Surrogate-model predictions for real and hypothetical materials:

Calculations on monolayer PtSe2 on HfTe2 with ML-r²SCAN+rVV10 with HSE06 band edges (remark: this method failed a lab check) yield an n-SBH of 0.80 eV.

Calculations on monolayer MoTe2 on Ni(100) with ML-r²SCAN+rVV10 with HSE06 band edges (remark: this method failed a lab check) yield an n-SBH of 0.71 eV.

Calculations on ML BiOBr contacted by Y (101̄0) with ML-r²SCAN+rVV10 with HSE06 band edges (remark: this method failed a lab check) yield an n-SBH of -0.59 eV.

Calculations on monolayer GaSe on Ag(110) with ML-r²SCAN+rVV10 with HSE06 band edges (remark: this method failed a lab check) yield an n-SBH of 0.53 eV.

With ML-r²SCAN+rVV10 with HSE06 band edges, we obtain for ML WSSe (Se side down) contacted by HfSiS (remark: this method failed a lab check) an n-SBH of 1.48 eV.

Calculations on ML Bi₂Te₃ contacted by Ru (0001) with ML-r²SCAN+rVV10 with HSE06 band edges (remark: this method failed a lab check) yield an n-SBH of -0.72 eV.

Calculations on ML PdS₂ contacted by Cu (110) with ML-r²SCAN+rVV10 with HSE06 band edges (remark: this method failed a lab check) yield an n-SBH of 0.57 eV.

With ML-r²SCAN+rVV10 with HSE06 band edges, we obtain for ML InSe contacted by Ti (112̄0) (remark: this method failed a lab check) an n-SBH of 0.97 eV.

With ML-r²SCAN+rVV10 with HSE06 band edges, we obtain for ML HfS₂ contacted by Mg (101̄0) (remark: this method failed a lab check) an n-SBH of 0.25 eV.

Calculations on ML WS₂ contacted by ZrSiSe with ML-r²SCAN+rVV10 with HSE06 band edges (remark: this method failed a lab check) yield an n-SBH of 1.16 eV.

Calculations on ML PdSe₂ contacted by PtTe with ML-r²SCAN+rVV10 with HSE06 band edges (remark: this method failed a lab check) yield an n-SBH of 1.10 eV.

Calculations on ML Bi₂Te₃ contacted by Ag (100) with ML-r²SCAN+rVV10 with HSE06 band edges (remark: this method failed a lab check) yield an n-SBH of -0.81 eV.

Calculations on ML ZrS₂ contacted by Mg (101̄0) with ML-r²SCAN+rVV10 with HSE06 band edges (remark: this method failed a lab check) yield an n-SBH of 0.33 eV.

Calculations on ML ZrSe₃ contacted by Bi (011̄2) with ML-r²SCAN+rVV10 with HSE06 band edges (remark: this method failed a lab check) yield an n-SBH of 0.43 eV.

With ML-r²SCAN+rVV10 with HSE06 band edges, we obtain for ML WSi₂N₄ contacted by Ga (010) (remark: this method failed a lab check) an n-SBH of 1.43 eV.

Calculations on ML Bi₂Se₃ contacted by TaN (100) with ML-r²SCAN+rVV10 with HSE06 band edges (remark: this method failed a lab check) yield an n-SBH of -0.76 eV.